Estimates, from a fitted model

Table. ML-estimated band gap [eV].
AgEu0.7Sr0.3S2: 1.5
Ag6PO5Cl: 2.2
Cu3NbS3.87Se0.13: 2.6
BaPd(BrO3)4: 2.3
Mg2Ge0.02Si0.98Se4: 2.9
Mn0.5Zn0.5Ga2Se4: 2.4
SiTe2In: 0.9
Mo0.2W0.8O3: 2.6
K2In3CuTe6: 1.2
Si0.75Ge0.25O2: 7.3
CsPrLu2ZnS6: 2.8
PtV2S2.8O4.2: 1.1
RbNa3Ho2Te5: 1.8
Rb2GeZnSe4: 2.4
cubic Bi0.95Au0.05F3 (Fm-3m, cubic): 3.2
Sn0.9Ge0.1Se: 0.8
NaCdCFO3: 5.3
Ho3AlS6: 3.0
Ga1.5B0.5O3: 5.2
CdW0.44Mo0.56O4: 3.7
Rb2Pt0.5Pd0.5Br4: 1.5
AsCl5: 3.0
hexagonal RbNiI3 (P63/mmc, hexagonal): 1.5
GdN0.97Sb0.03: 1.2